{"formula": "SrTaZnSe₄", "sg": "P2₁, monoclinic", "xc": "ML-r²SCAN and r²SCAN+rVV10", "static permittivity": 14.7}